Estimated by a model fitted to DFT

formula	space group	system	method	remark	result
zinc-blende InP	-	N_P-Mn_i complex	estimated HSE06	-	binding energy (positive if they attract) (N_P(0) + Mn_i(+2) → N_P–Mn_i(+2)) 0.24 eV
A-La2O3	-	nearest-neighbor pair of germanium on the lanthanum site and substitutional gallium on the lanthanum sublattice	surrogate HSE06	-	binding energy (positive if they attract) (between neutral defects) 0.27 eV
bixbyite In2O3	-	complex of aluminum replacing an indium atom and beryllium at an indium site	estimated HSE06	-	neutral binding energy 0.15 eV
beta-Si3N4	P63/m	Se on N's site next to Se on N's site	ML-HSE06	shallow levels aren't counted	location of ε(+2/0) above the valence band edge 3.93 eV
β-Ga2O3	-	C on Ga's site next to Fe on Ga's site	ML-estimated HSE06	shallow levels aren't counted	thermodynamic charge transition level (+2/+1) from the valence band 0.7 eV
Si2N2O	Cmc21	Fe(i) [+3], orthorhombic	ML-r2SCAN	-	migration barrier 0.76 eV
AlAs	-	C_As + V_As complex in the +2 charge state, zinc-blende	surrogate HSE06	-	kinetic barrier to long-range diffusion 2.39 eV
InGaZnO4	P2/m	fluorine on the oxygen site paired with sodium substituting for zinc, an ordered alloy	surrogate HSE06	shallow levels aren't counted	+1/0 ionization level above the VBM 0.09 eV